GaCa2Rh3 [No. 123]; ML-DFT-r2SCAN; resistivity times mean free path along worst axis: 14.8 ×10⁻¹⁶ Ω m²
HfSi [No. 63]; ML-DFT-r2SCAN; resistivity times mean free path along worst axis: 25.4 ×10⁻¹⁶ Ω m²
CeNi4Si [No. 65]; ML-DFT-r2SCAN; resistivity times mean free path along worst axis: 16.3 ×10⁻¹⁶ Ω m²
Hf8NS2 [No. 12]; ML-DFT-r2SCAN; resistivity times mean free path along worst axis: 33.5 ×10⁻¹⁶ Ω m²
W2MgFe5 [No. 38]; ML-DFT-r2SCAN; resistivity times mean free path along worst axis: 29.5 ×10⁻¹⁶ Ω m²
La2MnPd3As4 [P-4m2]; ML-DFT-r2SCAN; resistivity times mean free path along worst axis: 62 ×10⁻¹⁶ Ω m²
Ba3Sn4 [No. 71]; ML-DFT-r2SCAN; resistivity times mean free path along worst axis: 77 ×10⁻¹⁶ Ω m²
BaMgZn2Si2 [No. 6]; ML-DFT-r2SCAN; resistivity times mean free path along worst axis: 140 ×10⁻¹⁶ Ω m²
LuPd2Al2 [P4/nmm]; ML-DFT-r2SCAN; resistivity times mean free path along worst axis: 22.6 ×10⁻¹⁶ Ω m²
La2AuPt4Al3 [No. 115]; ML-DFT-r2SCAN; resistivity times mean free path along worst axis: 32.2 ×10⁻¹⁶ Ω m²
Ni8ON2 [No. 12]; ML-DFT-r2SCAN; resistivity times mean free path along worst axis: 24.2 ×10⁻¹⁶ Ω m²
Bi3SbS [No. 62]; ML-r2SCAN+rVV10; resistivity times mean free path along worst axis: 355 ×10⁻¹⁶ Ω m²
Ta2Nb5Ti [No. 139]; ML-DFT-r2SCAN; resistivity times mean free path along worst axis: 6.8 ×10⁻¹⁶ Ω m²
MnZr3In2 [No. 65]; ML-DFT-r2SCAN; resistivity times mean free path along worst axis: 41.2 ×10⁻¹⁶ Ω m²
La6Pd5 [No. 12]; ML-DFT-r2SCAN; resistivity times mean free path along worst axis: 28.2 ×10⁻¹⁶ Ω m²
Sr8Mg8AlIn7 [No. 121]; ML-DFT-r2SCAN; resistivity times mean free path along worst axis: 59 ×10⁻¹⁶ Ω m²
Mg3Ni2Ga4 [No. 12]; ML-DFT-r2SCAN; resistivity times mean free path along worst axis: 18.9 ×10⁻¹⁶ Ω m²
LaMg4IrIn2 [No. 166]; ML-DFT-r2SCAN; resistivity times mean free path along worst axis: 29.1 ×10⁻¹⁶ Ω m²
Ta9Si3Ni7B3 [No. 156]; ML-r2SCAN+rVV10; resistivity times mean free path along worst axis: 39.5 ×10⁻¹⁶ Ω m²
Mn6I3Br20 [No. 1]; ML-r2SCAN+U+rVV10; resistivity times mean free path along worst axis: 291 ×10⁻¹⁶ Ω m²
Ca4PuAu3Se8 [C2/m]; ML-r2SCAN+rVV10; resistivity times mean free path along worst axis: 512 ×10⁻¹⁶ Ω m²
Rh3GaAl2 [No. 123]; ML-DFT-r2SCAN; resistivity times mean free path along worst axis: 19.8 ×10⁻¹⁶ Ω m²
MnPd4Cu5 [No. 2]; ML-DFT-r2SCAN; resistivity times mean free path along worst axis: 17.6 ×10⁻¹⁶ Ω m²
TaNb6Tc5 [No. 65]; ML-DFT-r2SCAN; resistivity times mean free path along worst axis: 14.0 ×10⁻¹⁶ Ω m²
Co2GaAs [No. 4]; ML-DFT-r2SCAN; resistivity times mean free path along worst axis: 84 ×10⁻¹⁶ Ω m²
Be6Al5Mn [No. 71]; ML-DFT-r2SCAN; resistivity times mean free path along worst axis: 20.7 ×10⁻¹⁶ Ω m²
Nb21Si3Ni2Te9As4 [No. 156]; ML-DFT-r2SCAN; resistivity times mean free path along worst axis: 97 ×10⁻¹⁶ Ω m²
Al2AuGa8 [No. 12]; ML-DFT-r2SCAN; resistivity times mean free path along worst axis: 17.0 ×10⁻¹⁶ Ω m²
Fe7Ni [No. 139]; ML-DFT-r2SCAN; resistivity times mean free path along worst axis: 11.8 ×10⁻¹⁶ Ω m²
FeCu5 [No. 38]; ML-DFT-r2SCAN; resistivity times mean free path along worst axis: 12.7 ×10⁻¹⁶ Ω m²
Pd5Pt5Ag2 [No. 2]; ML-DFT-r2SCAN; resistivity times mean free path along worst axis: 12.0 ×10⁻¹⁶ Ω m²
Ba8PtAu2N [No. 65]; ML-DFT-r2SCAN; resistivity times mean free path along worst axis: 60 ×10⁻¹⁶ Ω m²